At the ML-r2SCAN+rVV10 level, orthorhombic As2SO6 (001) covered by cubic SrO (100) (remark: this method failed a lab check) shows a work per unit area to separate the interface into two free surfaces of 0.69 J m⁻².

According to ML-r2SCAN, quasi-harmonic to first order, GaAl2Sb3 (Cc) has a direction-averaged linear expansion coefficient α_L(300 K) computed with the r2SCAN functional of 5.5 ppm/°C.

According to ML-r2SCAN meta-GGA, the hafnium–aluminum anti-site defect pair in HfAl (Pm-3m, #221) (charge: 0) has a formation energy of a close antisite pair of 1.48 eV.

At the ML model of a dielectric-dependent hybrid+SOC level, the junction between β-AlInxGa1−xO3 (x = 0.25) and β-Al0.75In0.5Ga0.75O3 grown on β-Ga2O3(001) (remark: this method failed a lab check) shows a hole barrier from β-AlIn0.25Ga0.75O3 into β-Al0.75In0.5Ga0.75O3 of -0.26 eV.

According to ML-r2SCAN+rVV10, the (001) surface of CaV2O6 (C2/m) has an ionization potential of 7.51 eV.

According to ML-r2SCAN meta-GGA, SrLaZnRuO6(20-1) (P2_1, #4) (from the bulk band edges) has an ionization potential of 4.83 eV.

According to ML-r2SCAN+rVV10, Mg4Ge4Cl3F13 (P-1, #2) has an estimated bandgap of 4.28 eV.

According to an ML model of the study of a defect (r2SCAN+rVV10, against HSE06's band edges), the H_i defect in Se2S (C2, #5) (remark: further charges may be stable) has a ΔE_f of the defect at midgap under optimal growth conditions for its formation of 1.49 eV.

According to ML-r2SCAN with HSE06's shift, a-Al17Sb11Te72 (at.%) (remark: a learned potential made the glass; this method failed a lab check) has an estimated Tauc band gap of 0.78 eV.

At the ML-r2SCAN meta-GGA level, Al3Ga3Ni10Sn4 (P2_1, #4) shows a modulus of rigidity of 64 GPa.

At the ML-r2SCAN meta-GGA level, La2YMg3NiGe4Rh2 (Amm2, #38) shows an estimated bandgap of 0.00 eV.

At the ML-r2SCAN meta-GGA level, Cu2FeInSe4 (I-42m, #121) (for T = 300 K) shows a lattice thermal conductivity without isotope scattering of 6.8 W/m-K.

At the ML-r2SCAN+rVV10 level, a-(Y2O3)0.45(ZrO2)0.473(Ta2O5)0.076 (remark: a learned potential made the glass) shows a Young's modulus E of 122 GPa.

At the ML-r2SCAN meta-GGA level, an amorphous SiO2/HfO2 stack with an oxide layer whose cations are 50% lanthanum and 50% protactinium (remark: a learned potential made the glass; this method failed a lab check; the HfO2 is largely crystalline) shows a V_th shift of -0.347 V.

At the ML-r2SCAN+rVV10 level, CsCu2Sc3Se6(001) (C2/m, #12) shows a specific surface energy of 0.48 J m⁻².

At the ML-r2SCAN+rVV10 level, a dilute Ba solute in Pb (R-3m) shows a ΔH_sol (elemental solute reference) of -1.30 eV.

According to ML-r2SCAN meta-GGA, Ag7NbSe6 (P1, #1) has an effective mass of holes of 1.20 m_e.

At the ML-r2SCAN meta-GGA level, GdMgGePN2 (R3m, #160) (remark: without LO-TO splitting) shows a highest phonon wavenumber at q = 0 (without LO–TO splitting) of 686 cm-1.

At the ML-r2SCAN meta-GGA level, Zn3Bi2S2 (I2_13, #199) shows a heat of formation of -0.32 eV per atom.

At the ML-r2SCAN+rVV10 with HSE06 band edges level, NiAl (110) on top of X1 oxyorthosilicate-structured La2SiO5 (100) shows an E_c − E_F at the interface of 2.45 eV.

At the ML-r2SCAN+rVV10 level, Sr (111) on top of Mn5Si3-structured Ti5Si3 (10−10) (remark: this method failed a lab check) shows a reversible work per unit area to separate the interface into two free surfaces of 1.81 J m⁻².

At the ML-r2SCAN meta-GGA level, Ca2C2Te (R-3m, #166) (for T = 300 K) shows a lattice thermal conductivity without isotope scattering of 4.6 W/m-K.

At the ML-HSE06+SOC level, the junction between Zn0.375Cd0.625S0.6875Te0.3125 and InP grown on GaAs(001) (remark: this method failed a lab check) shows a hole barrier from Zn0.375Cd0.625S0.6875Te0.3125 into InP of -0.03 eV.

At the ML-r2SCAN meta-GGA level, Ba(BiF4)2 (C2/m, #12) shows a m_e* of 1.28 m_e.

At the ML-DD-RSH-CAM level, the V_Sb defect in ordered Ga0.125Al0.875Sb (F-43m, #216) (remark: further charges may be stable) shows a charge-state transition level (1+/0) referenced to the VBM of 0.88 eV.

According to ML-r2SCAN meta-GGA, In2Cr(103) (I4/mmm, #139) has a vacuum work function of 4.16 eV.

At the ML-r2SCAN+U and HSE06 level, ZnBa2F6 (P42/mnm) shows a static relative permittivity of 10.0.

At the ML-r2SCAN+rVV10 level, monolayer MoTe2 in contact with Fe (110) shows an unrelaxed work of adhesion of 1.43 J m⁻².

According to ML-r2SCAN, without spin-orbit coupling, averaged at 300 K, over all directions, PbAs2Te4 (P31c) has an avg. m_h* of 0.307 m_e.

At the ML model of a learned potential level, a-(Al2O3)0.538(MgO)0.246(SiO2)0.215 shows a ρ of 2.80 g cm⁻³.

At the ML-r2SCAN with HSE06 band edges level, the AlN (0001)/AuGa2 interface (remark: this method failed a lab check) shows an E_c − E_F at the interface of 2.39 eV.

According to ML-r2SCAN+rVV10 with HSE06 band edges, F on Te's site in Cu6NbVTe8 (P-42m) (remark: further charges may be stable) has a charge-state transition level (0/1−) referenced to the VBM of 0.97 eV.